In place of calculations or measurements, all entries below give a machine-learned model's estimate of what the named method would yield. Some random noise has been added.

For the bulk-to-interface segregation energy for one B atom in an interstitial position at the boundary between Si(111) and a film of V3Pt (remark: an idealized interface), the ML-r2SCAN value is about -3.48 eV.
The best-site segregation energy (interface minus semiconductor interior) obtained with ML-r2SCAN for a single P atom replacing Si where Ni2Ge meets Si(110) (remark: an idealized interface) is about -0.9 eV.
Method: ML-r2SCAN; property: interfacial dopant segregation energy; structure: substitutional P at an interface site in the TaPt2/Si(001) stack (remark: an idealized interface); value: -1.20 eV.
With ML-r2SCAN, the energy of segregation (dopant at the optimal interface site minus dopant in the semiconductor) for an extra C atom between lattice sites at an interface site in the ZrNi3/Si(001) stack (remark: an idealized interface) is -2.61 eV.
The ML-r2SCAN result for the interfacial segregation energy (energy at the preferred interface site, taking the semiconductor interior as zero) of substitutional Te on the Ge site located at the Ge(110)/GdSi (FeB type) boundary (remark: an idealized interface) is -3.7 eV.
The ML-r2SCAN data give the dopant segregation energy (positive if the dopant prefers the semiconductor interior to every interface site) for substitutional S at the RhSi/Ge(001) interface (remark: an idealized interface) as -2.7 eV.
The energy of segregation (dopant at the optimal interface site minus dopant in the semiconductor) for substitutional S at the interface of amorphous Hf2La2O7 on Si(001) (remark: an idealized interface; a learned potential made the glass), according to ML-r2SCAN, is -0.9 eV.
Evaluating the segregation energy for the amorphous Ba0.8La0.2O1.1/Si(001) interface with the Pd interstitial (remark: an idealized interface; a learned potential made the glass) with ML-r2SCAN gives -0.40 eV.
Density functional theory with ML-r2SCAN puts the segregation energy (dopant energy at the best interface site minus that inside the semiconductor) for an extra Mn atom between lattice sites at the buried interface of Ti3Cu4 (relaxed from COD 1525233)-covered SiGe(001) (remark: an idealized interface) at about -2.2 eV.
Question: For the Cu_i defect at the junction of NbAu2 and Si(001) (remark: an idealized interface), what is the interface segregation energy (lowest-energy interface site minus semiconductor bulk site) in ML-r2SCAN? Answer: about -1.1 eV.
With ML-r2SCAN, the interfacial segregation energy (energy at the preferred interface site, taking the semiconductor interior as zero) for Hf at an interstitial site where amorphous Y0.6B0.4O1.5 meets Si(001) (remark: an idealized interface; a learned potential made the glass) is -1.38 eV.
ML-r2SCAN predicts the best-site segregation energy (interface minus semiconductor interior) for Al at an interstitial site at the junction of Y2Au and SiGe(001) (remark: an idealized interface) to be -3.6 eV.
This section concerns an extra Ni atom between lattice sites where Ti5Si3 (Mn5Si3 type) meets Ge(110) (remark: an idealized interface), whose dopant segregation energy in ML-r2SCAN is -3.00 eV.
Within the ML-r2SCAN approximation, the segregation energy (dopant energy at the best interface site minus that inside the semiconductor) for an interstitial Ti atom at the junction of Ni5Ga3 and Si(001) (remark: an idealized interface) takes the value -1.83 eV.
The interface segregation energy that ML-r2SCAN assigns to one Sb atom in place of a host Si atom at the Si(001) face beneath a layer of amorphous HfTiO4 (remark: an idealized interface; a learned potential made the glass) is -0.4 eV.
Using ML-r2SCAN, we find that the bulk-to-interface transfer energy (dopant energy at the best interface site minus that in the semiconductor) for Mg substituting for Si located at the Si(110)/CuTe boundary (remark: an idealized interface) is -3.1 eV.
